# Output of a DFT surrogate

compound	symmetry	system	theory	remark	result
amorphous Ge27Sb17Se32Te24	-	-	an ML model of a learned potential	-	density 5.14 g/cm³
cubic PdGa	P213	Ga/Pd site exchange, charge: 0	ML-r2SCAN	-	energy to exchange two nearby atoms 1.94 eV
monoclinic Sn5Bi17O23(PO4)5	Pm	-	ML-r2SCAN	-	hole mass 4.9 m_e
hexagonal lanthanum fluoride selenide (10-10)/rhombohedral copper gallium oxide (01-12) interface	-	-	ML-r²SCAN+rVV10	this method failed a lab check	work of separation 0.64 J/m²
Sb2S3	C2/m	Ta on Sb's site	ML-HSE06	further charges may be stable	transition level above valence band (0/-1) 1.47 eV
1L-ZrS2/zirconium silicon telluride	-	-	ML-r²SCAN+rVV10	-	unrelaxed work of separation 0.26 J/m²
K0.5Ag0.5NbO3/NaTa0.25Nb0.75O3 on La0.5Bi0.5Al0.25In0.75O3(001)	-	-	an ML model of a dielectric-dependent hybrid + SOC	this method failed a lab check	hole barrier from the first layer into the second 0.32 eV
ThP2O7	Pa-3	-	ML-r2SCAN	-	mean electron mass 4.0 electron masses
orthorhombic InGaS3	Cmc21	Mg_{Ga}, at the chemical potential limit most favorable to the defect	ML-r²SCAN+rVV10 with HSE06 band edges	further charges may be stable	formation energy with Fermi level in mid gap 0.80 eV
tetragonal Al2Cu2Ge	I4/mmm	-	ML-PBEsol	-	shear modulus 31.4 GPa
hexagonal ScNi4Si	P63/mmc	(11-22) facet	ML-r2SCAN	-	work function 4.33 eV
monoclinic HfGeSb4	Cm	-	ML-LDA	-	shear modulus 42.6 GPa